Surrogate-model predictions

According to estimated r2SCAN+rVV10, Ag(001) on ScPO4(100) (zircon structure) (remark: this method failed a lab check: a work of adhesion's change between two substrates) has a work of interfacial separation per unit area of 0.6 J/m2. At the estimated r2SCAN+rVV10 level, the cubic CsBr(110)/chalcopyrite MgGeAs2(001) interface shows an interface separation energy of 0.3 J/m2. At the estimated r2SCAN+rVV10 level, P-3m1 Sc2C(0001) on Pnma SrY2O4(100) (remark: this method failed a lab check: work of separation) shows an interface separation energy of 1.1 J/m2. According to estimated r2SCAN+rVV10, P6/mmm MgB2(10-11) on C2/m Ga4GeO8(001) (remark: this method failed a lab check: work of separation) has an interface separation energy of 2.4 J/m2. At the estimated r2SCAN+rVV10 level, the tetragonal MnGa(001)/tetragonal AgGaSe2(110) interface (remark: this method failed a lab check: work of separation) shows an interface separation energy of 2 J/m2. At the estimated r2SCAN+rVV10 level, the TaN(10-11) [P-6m2]/cubic Ge(100) interface (remark: this method failed a lab check: work of separation) shows an interface separation energy of 2.7 J/m2. At the estimated r2SCAN+rVV10 level, the hexagonal Mo2GaC(0001)/cubic LaRh2(100) interface shows an interface separation energy of 4 J/m2. At the estimated r2SCAN+rVV10 level, the bcc Na(110)/cubic NbN(100) interface shows an interface separation energy of 0.7 J/m2. At the estimated r2SCAN+rVV10 level, the C15 LuIr2(111)/rhombohedral LaAlO3(0001) interface (remark: this method failed a lab check: work of separation) shows an interface separation energy of 1.9 J/m2. At the estimated r2SCAN+rVV10 level, TiN(001) bonded to C-terminated antiperovskite-structured Ti3AlC(001) (remark: this method has passed no lab check, and failed one on pairs that react) shows a work of interfacial separation per unit area of 3 J/m2. At the estimated r2SCAN+rVV10 level, Pbam Ru5Si3(010) on Pnma PdSi(101) shows an interface separation energy of 3.3 J/m2. According to estimated r2SCAN+rVV10, Li(110) bonded to Hf-terminated orthorhombic perovskite-structured SrHfO3(010) (remark: this method failed a lab check: a work of adhesion's change between two substrates) has a work of interfacial separation per unit area of 1.1 J/m2. According to estimated r2SCAN+rVV10, the cubic Pd3Sn(111)/fcc Pt(111) interface has an interface separation energy of 3.6 J/m2. According to estimated r2SCAN+rVV10, the orthorhombic Pt2Ge3(001)/α-Ta(100) interface has an interface separation energy of 4.1 J/m2. According to estimated r2SCAN+rVV10, the anti-Ruddlesden-Popper Ca4P2O(001)/cubic CaF2(111) interface has an interface separation energy of 0.6 J/m2. According to estimated r2SCAN+rVV10, the AlB2-type YbSi2(11-21)/rhombohedral NaHoS2(10-14) interface (remark: this method failed a lab check: work of separation) has an interface separation energy of 0.9 J/m2. At the estimated r2SCAN+rVV10 level, the rhombohedral Pt3Te4(0001)/hexagonal YCu5(10-10) interface shows an interface separation energy of 1.7 J/m2. At the estimated r2SCAN+rVV10 level, the TiO2(101) [P42/mnm]/rhombohedral AgScO2(0001) interface shows an interface separation energy of 0.7 J/m2. At the estimated r2SCAN+rVV10 level, the body-centered tetragonal In(110)/413 MAX phase AlTi4N3(0001) interface shows an interface separation energy of 3 J/m2. According to estimated r2SCAN+rVV10, the D03 LaMg3(100)/orthorhombic IrGe(001) interface has an interface separation energy of 2.9 J/m2. At the estimated r2SCAN+rVV10 level, the spinel Ag2MoO4(110)/orthorhombic Ca3SiO(100) interface shows an interface separation energy of 2.3 J/m2. At the estimated r2SCAN+rVV10 level, the β-NaN3(11-20)/cubic BN(110) interface shows an interface separation energy of 0.6 J/m2. At the estimated r2SCAN+rVV10 level, Nb(110) bonded to Sc-terminated aluminium diboride-structured ScB2(11−21) (remark: this method has passed no lab check, and failed one on pairs that react) shows a work of interfacial separation per unit area of 2.7 J/m2. According to estimated r2SCAN+rVV10, the cubic CoSi2(110)/orthorhombic perovskite NaMgF3(001) interface (remark: this method failed a lab check: work of separation) has an interface separation energy of 0.6 J/m2. According to estimated r2SCAN+rVV10, the cubic YH2(111)/body-centered tetragonal In(101) interface has an interface separation energy of 1.3 J/m2. At the estimated r2SCAN+rVV10 level, Fm-3m ZrC(100) on P-3m1 SrMg2Sb2(0001) (remark: this method failed a lab check: work of separation) shows an interface separation energy of 1 J/m2. At the estimated r2SCAN+rVV10 level, Fm-3m Co2MnSi(111) on P-3m1 Ti2O(0001) shows an interface separation energy of 4.9 J/m2. At the estimated r2SCAN+rVV10 level, the hexagonal Hf5Ge3(10-10)/trigonal Si3N4(10-10) interface (remark: this method failed a lab check: work of separation) shows an interface separation energy of 3.9 J/m2. According to estimated r2SCAN+rVV10, the orthorhombic LaGaO3(001)/cubic InSb(110) interface has an interface separation energy of 0.7 J/m2. According to estimated r2SCAN+rVV10, the cubic ScAl3(111)/trigonal Ti6O(0001) interface has an interface separation energy of 3.8 J/m2. At the estimated r2SCAN+rVV10 level, P4/mmm Ba2Nb5O9(001) on P63/mmc VP(10-10) shows an interface separation energy of 1.2 J/m2. According to estimated r2SCAN+rVV10, the monoclinic ZrO2(11-1)/orthorhombic Ag2GeS3(100) interface has an interface separation energy of 0.4 J/m2.